# A fitted model's guesses for materials that may not exist (not calculations)

We ran ML-r²SCAN+rVV10 on Ce(001) on B-ended Ta2B(001) (CuAl2 structure) (remark: this method failed a lab check) and found that its work of separation is 3.45 J/m².
We ran ML-r²SCAN+rVV10 on Li (110)/WB (112) (α-MoB structure) (remark: this method failed a lab check) and found that its work of separation is 2.40 J/m².
We ran ML-r²SCAN+rVV10 on Bi(0001) on Zr-ended SrZrO3(010) (orthorhombic perovskite structure) (remark: this method failed a lab check) and found that its work of separation is 0.43 J/m².
When In (101)/Ti-terminated Ti$_{2}$AlN (0001) (211 MAX structure) is calculated with ML-r²SCAN+rVV10 (remark: this method failed a lab check), the work of separation is 3.18 J/m².